Q: What does ML-r2SCAN meta-GGA give for TbNi9Si2 (I41/amd, tetragonal)?
A: The bulk elastic modulus is 193 GPa.

Q: What does ML-r2SCAN meta-GGA give for Y3Fe2In (P4/mmm, tetragonal)?
A: The bulk elastic modulus is 63 GPa.